- Mg2GeO4 (Fd-3m), interstitial O, in the growth that favours it most: ML-r²SCAN with HSE06 band edges (remark: further charges may be stable) formation energy with Fermi level in mid gap 3.96 eV
- monoclinic SrTaF7 (P21/m), Li replacing Sr (Li_Sr), in the growth that favours it most: ML-r²SCAN with HSE06 band edges (remark: further charges may be stable) formation energy with Fermi level in mid gap 0.19 eV